ML estimates for materials that may not exist (not first-principles results):

When H(i) in silver cadmium scandium telluride (Ag2CdSc2Te5) (Cm) is calculated with ML-r2SCAN, against HSE06's band edges, the deepest defect level measured from the nearest band edge is 0.354 eV.
We ran ML-r2SCAN, against HSE06's band edges on Li on Cd's site in Cd2ZnS3 (Imm2) and found that its deepest defect level measured from the nearest band edge is 0.363 eV.
When Ga(i) in aluminum titanate (C2/c) is calculated with ML-r2SCAN, against HSE06's band edges, the deepest defect level measured from the nearest band edge is 1.03 eV.
When H(i) in ordered MgSiSb0.5P1.5 (C2) is calculated with ML-r2SCAN, against HSE06's band edges, the deepest defect level measured from the nearest band edge is 0.53 eV.
We ran ML-r2SCAN, against HSE06's band edges on interstitial H in SrCa2Sn3Se6 (P-3m1) and found that its deepest defect level measured from the nearest band edge is 0.388 eV.
When H(i) in ordered ZnSe0.75Te0.25 (R3m) is calculated with ML-r2SCAN, against HSE06's band edges, the deepest defect level measured from the nearest band edge is 0.57 eV.
When H(i) in ordered Ga0.5Al1.5O3 (R-3) is calculated with ML-r2SCAN, against HSE06's band edges, the deepest defect level measured from the nearest band edge is 1.64 eV.
We ran ML-r2SCAN+rVV10, against HSE06's band edges on Ta on Cu's site in Cu2Y2Te3S (C2) and found that its deepest defect level measured from the nearest band edge is 0.51 eV.
We ran ML-r2SCAN+rVV10, against HSE06's band edges on H(i) in TmCu3I3Cl3 (P-31m) (remark: 4f levels left out) and found that its deepest defect level measured from the nearest band edge is 0.94 eV.
When Ti on O's site in NaAcTiO4 (P4/nmm) is calculated with ML-r2SCAN, against HSE06's band edges, the deepest defect level measured from the nearest band edge is 1.15 eV.
When interstitial F in SrZn2O3 (Immm) is calculated with ML-r2SCAN, against HSE06's band edges, the deepest defect level measured from the nearest band edge is 0.86 eV.
When interstitial Ni in LiCu3TiS4 (P-43m) is calculated with ML-r2SCAN, against HSE06's band edges, the deepest defect level measured from the nearest band edge is 1.02 eV.